Within ML-DFT-r2SCAN, KHTeOF4 (P21) is found to have a high-frequency relative permittivity of 2.26.
Co₆TeO₁₂ (Pnma) was studied in ML-DFT-r2SCAN, where its high-frequency dielectric constant ε_∞ (r2SCAN) equals 8.8.
Within ML-DFT-r2SCAN, CsBa2PaS5 (Immm) is found to have a high-frequency dielectric constant ε_∞ (r2SCAN) of 4.87.
Within ML-DFT-r2SCAN, BaPoO₃ (Imma) is found to have a high-frequency dielectric constant ε_∞ (r2SCAN) of 7.50.
Within ML-DFT-r2SCAN, MgGa₂GeO₆ (P1) is found to have a high-frequency relative permittivity of 3.73.
Ra₅Al₆O₁₄ (Cmc2₁) was studied in ML-DFT-r2SCAN, where its high-frequency dielectric constant ε_∞ (r2SCAN) equals 3.13.
Li₃Ti₄NPt₃In₃Sn (Cm) was studied in ML-HSE06, on the structure from r2SCAN+rVV10, where its ion-clamped dielectric constant from the HSE06 hybrid functional equals 18.3.
Na₃Ce₂YS₆ (C2/m) was studied in ML-DFT-r2SCAN, where its high-frequency dielectric constant ε_∞ (r2SCAN) equals 4.71.
Within ML-DFT-HSE06, Tl2SnF6 (Fm-3m) is found to have a high-frequency relative permittivity of 2.62.
Within ML-DFT-r2SCAN, (NH₄)₂PO₃F·H₂O (P2₁/c) is found to have a high-frequency dielectric constant ε_∞ (r2SCAN) of 2.23.
Within ML-DFT-r2SCAN, SnTeSe (I2₁2₁2₁) is found to have a high-frequency dielectric constant ε_∞ (r2SCAN) of 8.3.
Within ML-DFT-HSE06, C₂H₆N₁₀ (P1̄) is found to have a high-frequency relative permittivity of 2.61.
Within ML-DFT-r2SCAN, C₁₀H₁₀Br₆N₂O₂U (P1̄) is found to have a high-frequency relative permittivity of 3.14.
Rb₂LiSc₃S₆ (R3m) was studied in ML-DFT-r2SCAN, where its high-frequency relative permittivity equals 5.36.
Within ML-DFT-r2SCAN, Zn16Nb7PN24 (Pm) is found to have a high-frequency dielectric constant ε_∞ (r2SCAN) of 6.67.
CsNiAl₂(AsO₄)₃·2H₂O (C2/c) was studied in ML-DFT-HSE06, where its high-frequency relative permittivity equals 2.72.